Calculated results with some random noise added

According to approximate HSE06, one Te atom in place of a host Si atom adjacent to Sn at a site normally held by Si in silicon has a binding energy (positive if they attract) (Fermi level at mid-gap) of 0.06 eV.
At the approximate r2SCAN level, interstitial Co atoms, q = +3 in Ga2O3 (β-phase) (remark: r2SCAN's barrier changed by -0.31 eV from the smaller supercell to the larger, so it may not be converged in the cell's size; At the highest saddle the closed shell isn't the lowest electronic state; If the spin changes on the way, to 4 unpaired electrons, the barrier in r2SCAN in the smaller cell could be as low as 1.05 eV; In r2SCAN, in the smaller cell, this record's own spin lies at only 0.96 eV at the highest saddle of the path with 4 unpaired electrons; If the spin changes on the way, to 2 unpaired electrons, the barrier in r2SCAN could be as low as 0.83 eV; If the spin changes on the way, to 2 unpaired electrons, the barrier in HSE06 could be as low as 0.78 eV; In r2SCAN, in the smaller cell, this record's own spin lies at only 0.80 eV at the highest saddle of the path with 2 unpaired electrons) shows an energy barrier for diffusion (excluding formation) (along [0 1 0]) of 1.56 eV.
According to approximate HSE06, tantalum replacing a hafnium atom next to an extra, interstitial hydrogen atom in monoclinic HfO2 has a binding energy for E_F pinned at the host's own trapped hole's level of -0.52 eV.
At the approximate HSE06 level, Ar migration by the interstitial mechanism in BN [P63/mmc] (hexagonal, charge 0) shows a long-range migration barrier (within the (0 0 1) plane) of 0.18 eV.